Estimates, from a fitted model

# ML-estimated bulk modulus K [GPa]; ML-estimated characteristic Debye temperature [K]; ML-estimated hardness [GPa]; ML-estimated formation enthalpy [eV/atom]; ML-estimated thermal conductivity [W m⁻¹ K⁻¹]
EuPt$_3$Sn is 129, 182, 4.25, -0.8, 9.5
SrDy$_2$Co$_2$S$_7$ is 70, 294, 3.76, -1.6, 1.40
FeHS is 44.6, 338, 2.75, -0.36, 4.92
P6$_3$/mmc FeMn$_2$P is 134, 461, 7.4, -0.43, 5.2
NaNbH$_6$ is 32.5, 408, 2.24, -0.11, 6.4
Mn$_5$Pd is 101, 368, 4.42, -0.14, 13.9
NbHfO4 is 200, 484, 11.2, -3.3, 3.33
EuZnGe3 is 59, 265, 3.91, -0.44, 14.0
CeP2Au2 is 101, 220, 3.55, -0.72, 6.8
Na$_2$O$_4$Re is 40.0, 319, 3.73, -1.9, 2.57
CeCoO$_3$ is 160, 405, 8.6, -2.7, 4.87
AlPdSc is 116, 315, 6.2, -0.9, 22.8
MnNi$_6$Ge is 180, 412, 4.05, -0.23, 24.7
Hf$_4$GaN$_3$ is 225, 413, 4.79, -1.6, 13.5
ditantalum hydride is 207, 314, 6.8, -0.11, 35.7
La$_2$V$_3$ is 55, 184, 2.34, 0.08, 4.03
Sr7Rh3 is 28.6, 168, 1.22, -0.20, 10.8
Pbcn CsLi$_5$NiP$_4$O$_{14}$ is 54, 491, 4.85, -2.5, 2.30
P6222 ZnRh2C4N4 is 49.9, 249, 3.30, 0.15, 4.05
Fm$\bar{3}$m Fe$_{0.95}$O$_{0.6}$Cl$_{0.4}$ is 77, 316, 3.38, -1.3, 3.95
GaBaO2 is 84, 300, 5.4, -2.6, 2.99
NaEuFe$_4$P$_4$ is 76, 384, 6.6, -0.73, 4.26
Yb(HO)3 is 71, 417, 5.1, -2.1, 3.52
Mo2As is 209, 373, 7.6, -0.18, 12.6
Rh$_2$OI is 82, 204, 4.11, -0.36, 15.8
Si$_{29}$Ni$_{71}$ is 199, 442, 7.5, -0.47, 20.5
Mo4Gd2Mg3N3 is 131, 372, 7.3, -0.63, 13.0
Er$_3$V$_5$Sb$_2$O$_{20}$ is 130, 421, 7.4, -2.7, 2.76
FeCl$_{1.6}$I$_{0.4}$ is 24.2, 189, 1.21, -1.0, 1.76
Rb0.7802K0.0498Fe1.72Se2 is 22.7, 175, 1.64, -0.72, 1.38
CeTe$_6$ is 29.9, 156, 1.15, -0.61, 7.3
MnB1.75Ta0.25 is 224, 704, 18.5, -0.47, 22.7